Machine-learning estimates, not calculations

I4/mmm VNi3(112) on Cmcm Pd3Te2(110) by estimated r2SCAN+rVV10 → work of separation 3.03 J/m^2
Pnma GeS(100) on P-3m1 BaMg2As2(10-11) by estimated r2SCAN+rVV10 → work of separation 0.49 J/m^2
TiRu(111) on top of MoSe$_2$(0001) by estimated r2SCAN+rVV10 (remark: this method failed a lab check: work of separation) → work of separation 1.54 J/m^2
HoTe(100) on top of Ca$_4$Bi$_2$O(001) by estimated r2SCAN+rVV10 (remark: this method failed a lab check: work of separation) → work of separation 0.54 J/m^2
LuNiSb(110) on top of CuAlSe$_2$(101) by estimated r2SCAN+rVV10 → work of separation 1.47 J/m^2
F-43m InSb (110)/Fm-3m K2PtCl6 (100) interface by estimated r2SCAN+rVV10 → work of separation 0.22 J/m^2
Cu$_2$GeS$_3$(010) on top of CaI$_2$(0001) by estimated r2SCAN+rVV10 → work of separation 0.23 J/m^2
FeGa$_3$(101) on top of CsN$_3$(112) by estimated r2SCAN+rVV10 → work of separation 0.81 J/m^2
MnAs(10$\bar{1}$1) on top of ZrTe(11$\bar{2}$0) by estimated r2SCAN+rVV10 → work of separation 1.93 J/m^2
C2/m NbTe2(10-1) on R-3m BaTiF6(01-12) by estimated r2SCAN+rVV10 (remark: this method failed a lab check: work of separation) → work of separation 0.22 J/m^2
P63/m Nb3Se4(10-10) on Pm-3m CoAl(110) by estimated r2SCAN+rVV10 → work of separation 1.69 J/m^2
Fm-3m Al(111) on P213 RhSi(100) by estimated r2SCAN+rVV10 → work of separation 2.45 J/m^2
BaZrO$_3$(100) on top of hexagonal CdSe(10$\bar{1}$0) by estimated r2SCAN+rVV10 → work of separation 0.63 J/m^2
TiAl(101) bonded to RuO$_2$(110) by estimated r2SCAN+rVV10 (remark: this method has passed no lab check, and failed one on pairs that react) → work of separation 4.63 J/m^2
Fm-3m Ac(100) on P4/mmm TiAlN2(001) [rock salt (100)] by estimated r2SCAN+rVV10 → work of separation 1.62 J/m^2
HoTe(100) on top of Bi$_3$Se$_4$(0001) by estimated r2SCAN+rVV10 → work of separation 0.7 J/m^2
F-43m GaN(111)B on P63/mmc Al5C3N(0001) by estimated r2SCAN+rVV10 → work of separation 2.17 J/m^2
MgPd(110) on top of CuInS$_2$(110) by estimated r2SCAN+rVV10 (remark: this method failed a lab check: work of separation) → work of separation 1.44 J/m^2
Rh(111) on top of hexagonal La(0001) by estimated r2SCAN+rVV10 → work of separation 4.37 J/m^2
Li(110) on ReB2(10−10) (rhenium diboride structure) by estimated r2SCAN+rVV10 (remark: this method has passed no lab check, and failed one on pairs that react) → work of separation 2.99 J/m^2
LiPb(10$\bar{1}$1) on top of CoSn(10$\bar{1}$0) by estimated r2SCAN+rVV10 → work of separation 1.7 J/m^2
NdPO$_4$(010) on top of As$_2$Te$_3$(100) by estimated r2SCAN+rVV10 → work of separation 0.21 J/m^2
P6/mmm TiB2(0001) on P42/n Zr3Si(100) by estimated r2SCAN+rVV10 → work of separation 5.15 J/m^2
Cmcm LaRh(010) on C2/m ZnV2O6(201) by estimated r2SCAN+rVV10 (remark: this method failed a lab check: work of separation) → work of separation 2.2 J/m^2